Machine-learning estimates, not calculations

ML-estimated r²SCAN+rVV10 run on Pnma Cr3C(001)/I4/mcm Fe2B(101) stack finished: W_sep = 5.69 J m⁻²
ML-estimated r²SCAN+rVV10 run on Cmce BaSiN2(010)/I-43d Th3Sb4(110) stack finished: W_sep = 0.52 J m⁻²
ML-estimated r²SCAN+rVV10 run on Pm-3m ScPt(111) on Fd-3m MgRh2O4(111) (remark: this method failed a lab check: work of separation) finished: W_sep = 4.16 J m⁻²
ML-estimated r²SCAN+rVV10 run on P4/nmm TaMoN(001)/Fm-3m LiBr(100) stack (remark: this method failed a lab check: work of separation) finished: W_sep = 0.53 J m⁻²
ML-estimated r²SCAN+rVV10 run on P6422 TaSi2(10-10)/P-31m CdAs2O6(10-10) stack (remark: this method failed a lab check: work of separation) finished: W_sep = 3.19 J m⁻²
ML-estimated r²SCAN+rVV10 run on Pnma Cr3C(011)/Fm-3m ScB12(100) stack finished: W_sep = 5.36 J m⁻²
ML-estimated r²SCAN+rVV10 run on P-6m2 WN(10-10)/P4/nmm NdOCl(001) stack (remark: this method failed a lab check: work of separation) finished: W_sep = 0.41 J m⁻²
ML-estimated r²SCAN+rVV10 run on P63/mmc Hf(10-10)/R-3m RbSmS2(10-11) stack (remark: this method failed a lab check: work of separation) finished: W_sep = 1.71 J m⁻²
ML-estimated r²SCAN+rVV10 run on P63/mmc Cd(0001)/P-3c1 Mg4Ta2O9(0001) stack (remark: this method failed a lab check: work of separation) finished: W_sep = 0.57 J m⁻²
ML-estimated r²SCAN+rVV10 run on P63/mmc Mg(10-11)/P63/mmc Mo2GaC(0001) stack finished: W_sep = 3.05 J m⁻²
ML-estimated r²SCAN+rVV10 run on Pbcn V2C(110)/R-3m RbTmO2(10-14) stack (remark: this method failed a lab check: work of separation) finished: W_sep = 2.02 J m⁻²
ML-estimated r²SCAN+rVV10 run on Fm-3m ThSe(100)/P42/nmc HfO2(001) stack (remark: this method failed a lab check: work of separation) finished: W_sep = 1.04 J m⁻²